Estimated by a model fitted to DFT

Crystal	Method	Remark	Ideal work of separation [J m-2]
film of cubic CoGa(110) on cubic Ti2C(100)	ML-r²SCAN+rVV10	-	3.15
Al3Sc(111) bonded to SiC(10−10) (4H type)	ML-r²SCAN+rVV10	this method failed its lab check	2.98
film of α-Ti2Se(100) on cubic InAs(110)	ML-r²SCAN+rVV10	this method failed a lab check: work of separation	2.06
Fm-3m Cu(100) on R-3 ZnTiO3(10-14)	ML-r²SCAN+rVV10	this method failed a lab check: work of separation	1.18